Estimated by a model fitted to DFT

* film of Fe (110) on Mo-terminated Mo3Si (001): ML-r2SCAN+rVV10 (remark: this method has passed no lab check, and failed one on pairs that react) separation work 4.98 J/m2
* mullite-type Bi2Al4O9 (010)/trigonal Sm2O2Se (01-11): ML-r2SCAN+rVV10 ideal work of separation (W_sep) 0.41 J/m2